Task: estimate the ML-r²SCAN+rVV10 result for niobium oxynitride glass (NbO1.667N0.556) (remark: a learned potential made the glass).
Answer: elastic modulus 102 GPa

Task: estimate the ML-DFT (PBEsol) result for tetragonal Co4Au3 in I4/mmm.
Answer: resistivity ρ at 300 K 5.3 μΩ cm

Task: estimate the ML-r2SCAN meta-GGA result for largely disordered BaZr/HfO2 (remark: a learned potential made the glass; this method failed a lab check).
Answer: effective gate work function φm,eff 3.28 eV

Q: What does ML-r²SCAN with HSE06 band edges give for ruthenium on the antimony site (Ru_Sb) in monoclinic Ca2ScSbO6 in P21/c (remark: further charges may be stable)?
A: The transition level ε(+1/0) measured from the VBM is 1.62 eV.

Task: estimate the ML-r²SCAN and r²SCAN+rVV10 result for TlTbP2Se6 in P1.
Answer: high-frequency dielectric constant 7.18

Task: estimate the ML model of a dielectric-dependent hybrid with spin–orbit coupling result for KTaO3/LaAl0.75In0.25O3 on SrTiO3(001) (remark: this method failed a lab check).
Answer: ΔEc (second layer relative to the first layer) 2.67 eV

Task: estimate the ML-r²SCAN with HSE06's shift result for germanium boron magnesium oxynitride glass (Ge0.49B0.34Mg0.17O0.648N0.675) (remark: a learned potential made the glass; this method failed a lab check).
Answer: estimated Tauc optical gap 3.82 eV

Task: estimate the ML-HSE06 hybrid DFT result for orthorhombic Zn2GeO5(0 3 1) in Imm2 (from the bulk band edges).
Answer: E_vac − E_VBM 7.93 eV

Task: estimate the ML-r2SCAN meta-GGA result for tetragonal Mg3MnTe4(1 0 0) in I-4m2.
Answer: E_vac − E_VBM 5.90 eV

Task: estimate the ML-r2SCAN meta-GGA result for orthorhombic AuNbF6 in Ama2.
Answer: effective mass of a hole (m*h) 4.3 m_0

Q: What does ML-r²SCAN+rVV10 with HSE06 band edges give for TiAl(101) on LiF(110) (rock salt structure)?
A: The electron Schottky barrier is 4.95 eV.

Q: What does an ML model of a dielectric-dependent hybrid with spin–orbit coupling give for the NaSbO3–Ag0.5K0.5TaO3 heterointerface, (001) orientation, at the in-plane lattice constant of SrTiO3 (remark: this method failed a lab check)?
A: The ΔEc (second layer relative to the first layer) is 1.18 eV.